Machine-learning estimates, not calculations

Compound  Theory  Remark  Work of separation [J/m²]
R-3m RbLuS2(0001) on top of Fm-3m KBr(100)  surrogate r2SCAN+rVV10  -  0.1
Im-3m Cr(100) on Fm-3m DyH2(110)  surrogate r2SCAN+rVV10  -  1.9
P4/mmm TiAlN2(001) [rock salt (100)] on R-3m PtCoO2(0001)  surrogate r2SCAN+rVV10  -  5
I4/mmm In(110) on top of Pnma Ca2Si(001)  surrogate r2SCAN+rVV10  this method failed a lab check: work of separation  1.3
P6_3/mmc Ru(10-11) on top of Pm-3m HfIr3(111)  surrogate r2SCAN+rVV10  -  5.8
P-6m2 TaN(10-10) on top of Pm-3m VTc(111)  surrogate r2SCAN+rVV10  -  3.2
P6/mmm NbB2(0001) on top of Fd-3m Ge(111)  surrogate r2SCAN+rVV10  this method failed a lab check: work of separation  3.4
Fm-3m HfC(100) on P42/mnm ZnF2(100)  surrogate r2SCAN+rVV10  this method failed a lab check: work of separation  1.3
P6_3/mmc Ti2AlN(0001) on top of Fm-3m CaSe(100)  surrogate r2SCAN+rVV10  this method failed a lab check: work of separation  1.5
R-3m B6P(10-11) on top of F-43m InAs(100)  surrogate r2SCAN+rVV10  -  2.5
P6_3/mmc Ti3AlC2(0001) on top of Pm-3m SrMg(111)  surrogate r2SCAN+rVV10  -  2.2
I4/mmm TaNi2(112) on top of P-3m1 SiTe2(0001)  surrogate r2SCAN+rVV10  -  2.8